ML estimates for possibly hypothetical materials (not first-principles results).

| Crystal | Symmetry | System | Method | Remark | Result |
|---|---|---|---|---|---|
| ScPt3 on AlGaN2(0001) | - | - | ML-r²SCAN with HSE06 band edges | this method failed a lab check | Ec − EF at the interface 2.32 eV |
| triclinic SrZnCo(VO₄)₂ | No. 2 | neutral O monovacancy (v_O), O-rich growth conditions | ML-r²SCAN+U | - | defect formation energy 4.63 eV |
| monoclinic C₁₂H₁₄Cl₂O₄ | No. 15 | - | ML-r²SCAN+rVV10 | - | electron effective mass 4.9 m0 |
| Al4ZnSn6Te3S10 | P-1 | - | ML-r²SCAN+rVV10 | - | rigidity modulus 13.5 GPa |
| TaAsO4 | P-1 | at 300 K | ML-r2SCAN | - | isotopically pure lattice thermal conductivity 2.77 W/mK |
| (100)-oriented tetragonal Mg₈Ni₇Ru₂Pt₇In₈ surface | No. 115 | - | an ML model of the study of adsorption in HSE06 (starting from r²SCAN's structures) | - | adsorption energy E_ads of H at the HSE06 level -0.81 eV |
| monoclinic C₉H₄CoN₂O₄ | No. 14 | - | ML-HSE06 | - | predicted electronic band gap 3.30 eV |
| K(110) on top of As₂Se₃(010) | - | - | ML-r²SCAN+rVV10 | this method failed a lab check | work of interfacial separation 0.93 J/m2 |
| rhombohedral CdGaSbSe | No. 160 | Mg substituting for Ga (Mg_Ga) | ML-r²SCAN+rVV10 with HSE06 band edges | further charges may be stable | acceptor ionization energy (0/−) 0.01 eV |
| WZr on top of a-Al₂O₃, with 7 O/nm² at the interface | - | - | ML-r2SCAN | a learned potential made the glass | unrelaxed Wad 2.43 J/m2 |
| Al₀.₉₃₇₅In₀.₀₆₂₅As/GaSb₀.₃₁₂₅As₀.₆₈₇₅ heterojunction on GaAs(001) | - | - | ML-HSE06+SOC | this method failed a lab check | VBM of In₀.₀₆₂₅Al₀.₉₃₇₅As relative to GaAs₀.₆₈₇₅Sb₀.₃₁₂₅ -1.00 eV |
| BiCrS2 | P2/c | - | ML-HSEsol | - | predicted electronic band gap 0.00 eV |
| cubic Pd₃Se₄ | No. 227 | - | ML-HSE06 | - | predicted electronic band gap 0.00 eV |
| cubic K₆ZnIr | No. 200 | - | ML-r2SCAN | - | predicted electronic band gap 0.00 eV |
| Ca₅Sb₃ in contact with AlGaN₂(10-10) | - | - | ML-r2SCAN | - | interface energy E_int 0.89 J/m2 |
| tetragonal RuOsTi₂Ge₂ | No. 99 | - | ML-HSE06 | - | predicted electronic band gap 0.00 eV |
| OsIr on top of a-HfO₂ | - | - | ML-r2SCAN | a learned potential made the glass | unrelaxed Wad 2.13 J/m2 |
| TiFeRuSi | F-43m | In on Si's site | ML-r²SCAN with HSE06 band edges | further charges may be stable | acceptor ionization energy (0/−) 0.00 eV |
| rhombohedral DySbTe₃ | No. 160 | neutral Sb monovacancy (V_Sb), Sb-rich growth conditions | ML-r2SCAN | - | defect formation energy 1.07 eV |
| Mg in contact with CdS(0001) | - | - | ML-r2SCAN | - | interface energy E_int -1.83 J/m2 |
| (110)-oriented tetragonal RbAgO surface | No. 139 | from the bulk band edges | ML-r2SCAN | - | VBM depth below vacuum 3.33 eV |
| (101)-oriented monoclinic K₂CaSb₄ surface | No. 15 | - | an ML model of the study of adsorption in HSE06+D4 (starting from r²SCAN+rVV10's structures) | - | ΔE_S* (HSE06+D4) -0.87 eV |
| amorphous Ni69B17Ge14 oxide | - | - | ML-r²SCAN+rVV10 | a learned potential made the glass | ρ 4.74 g cm⁻³ |
| bilayer AlGeS3 | - | - | ML-r²SCAN+rVV10 | this method failed a lab check | interlayer separation energy 0.250 J/m2 |
| amorphous Zr81N19 oxide | - | - | ML-r²SCAN+rVV10 | a learned potential made the glass | modulus of elasticity 130 GPa |
| MnGePH7CO8 | P21/c | - | ML-HSE06 | - | predicted electronic band gap 5.08 eV |
| PtSiAs | P42/mmc | (112) surface | ML-BEEF-vdW, on RPBE's structures | - | O adsorption energy (BEEF-vdW) -0.31 eV |
| La2Pd3Cd | Pnma | - | ML-r²SCAN, quasi-harmonic to first order | - | mean linear thermal expansion coefficient at 300 K from r2SCAN 13.6 ppm/K |
| crystalline RuZrC₂ on top of a-ZrO₂, with 7 O/nm² at the interface | - | - | ML-r2SCAN | a learned potential made the glass | unrelaxed Wad 3.00 J/m2 |
| Rh(111) on Sn-ended Zr2SnC(0001) (211 MAX structure) | - | - | ML-r²SCAN+rVV10 | this method failed a lab check | work of separation (WoS) 3.87 J/m2 |
| Cu₂SnS₃(010) on top of FeSi₂(201) | - | - | ML-r²SCAN+rVV10 | this method failed a lab check | work of interfacial separation 1.79 J/m2 |
| ZnSe₀.₁₂₅S₀.₈₇₅/Al₀.₈₁₂₅In₀.₁₈₇₅P heterojunction on InP(110) | - | - | ML-HSE06+SOC | this method failed a lab check | CBM of In₀.₁₈₇₅Al₀.₈₁₂₅P relative to ZnS₀.₈₇₅Se₀.₁₂₅ 0.24 eV |